InVHf3Y9O22 in P1, #1 by ML-r2SCAN+SOC => conduction spin splitting 0 meV